# A fitted model's guesses for real and hypothetical materials (not first-principles results)

compound; space group; case; method; remark; result
NiFe3Ge4 (0001) surface; R3; -; ML-RPBE; -; adsorption energy of O by RPBE 0.36 eV
Fe4U3Ge4; Immm; neutral U vacancy, U-rich growth conditions; ML-r2SCAN; -; formation energy 2.38 eV
Zn2SnSbPbN5; P21/c; -; ML-r2SCANh; without LO-TO splitting; highest zone-center phonon 765 cm-1
C19H13BrO; P-1; -; ML-r2SCAN+rVV10; -; predicted band gap 2.50 eV
a-B27.4Si14.1O36.9N21.6; -; -; ML-r2SCAN with HSE06's shift; "a learned potential made the glass; this method failed a lab check"; predicted Tauc gap 5.18 eV
CaSnO3/Pb0.5Sr0.5ZrO3 interface on a (001) PbTiO3 substrate; -; -; an ML model of a dielectric-dependent hybrid + SOC; this method failed a lab check; hole barrier from the first layer into the second -1.76 eV
Y17Ag9Gd; Imm2; -; ML-r2SCAN; -; formation energy -0.19 eV/atom
Al(110)/1L WSSe (Se side down); -; -; ML-r2SCAN+rVV10 with HSE06 band edges; this method failed a lab check; electron barrier 0.69 eV
Co4SiSnS8; I-4; temperature: 300; ML-r2SCAN; -; mean lattice thermal conductivity with one isotope of each element at 300 K by the Boltzmann equation in r2SCAN 8.3 W/(m K)
LuAc3Be4O10; P1; -; ML-HSE06; -; predicted band gap 5.91 eV
Y8GeAs3Te4; R-3m; -; ML-r2SCAN+rVV10; -; plasma frequency 3.75 eV
NiGe(101)/La2SiO5(100) Schottky contact; -; -; ML-r2SCAN+rVV10 with HSE06 band edges; this method failed a lab check; electron barrier 2.74 eV
a-N-Co-P (41 at.% Co and 17 at.% P, balance N); -; -; ML-r2SCAN; a learned potential made the glass; formation energy -0.01 eV/atom
a-Se-As-Te (32 at.% As and 19 at.% Te, balance Se); -; -; ML-r2SCAN+D3; a learned potential made the glass; formation energy 0.02 eV/atom
Co(0001)/1L HfS2; -; -; ML-r2SCAN+rVV10 with HSE06 band edges; this method failed a lab check; electron barrier 0.30 eV
amorphous Al68Co20Hf12 oxide; -; -; ML-r2SCAN+rVV10; a learned potential made the glass; formation energy -3.07 eV/atom